# ML estimates for real and hypothetical materials (not calculations)

We ran ML-r2SCAN+rVV10 with HSE06 band edges on Pd(001) on HfO2(110) (polar orthorhombic hafnia structure) and found that its n-type Schottky barrier is 3.4 eV.
When a S atom occupying a N lattice site (S_N) in HfMgAl2N20 (space group No. 13) is calculated with ML-HSE06 (remark: further charges may be stable), the trap level Et − Ev (0/-) is 2.4 eV.
We ran ML-r2SCAN on Be31CoO32 (space group No. 42) and found that its estimated VBM–CBM gap is 2.6 eV.
We ran ML-r2SCAN+U on Se7O18(PO4)2 (0001) (space group No. 150) and found that its ionization energy is 8.9 eV.
When K4ReO4 (space group C2/m) is calculated with ML-r2SCAN, the mh* is 19 mₑ.
We ran ML-r2SCAN+rVV10 on Ba9Cd6O14 (10-11) (space group No. 189) and found that its surface energy is 0.8 J/m².
When glassy SiLaOx (Si:La = 85:15) is calculated with ML-HSE06 (remark: a learned potential made the glass), the estimated gap with tail states is 5.9 eV.
When single-layer SnO in contact with Hf(10-10) is calculated with ML-r2SCAN+rVV10, the unrelaxed interfacial cleavage energy is 2.3 J/m².
When Sr3La2O6 (1 0 1) (space group No. 139) (from the bulk band edges) is calculated with ML-HSE06, the ionization energy is 4.6 eV.
When Mg3H2Se2 (space group No. 166) (temperature: 300) is calculated with ML-r2SCAN+rVV10, the average lattice thermal conductivity κL at 300 K without isotope scattering (Boltzmann transport equation, r2SCAN) is 4 W/m·K.
When glassy SnHfInOx (Sn:Hf:In = 85:10:5) is calculated with ML-r2SCAN+rVV10 (remark: a learned potential made the glass), the elastic modulus (E) is 130 GPa.
We ran ML-r2SCAN on LiZnBeAlS4 (space group No. 4) and found that its ε∞ (r2SCAN) is 4.6.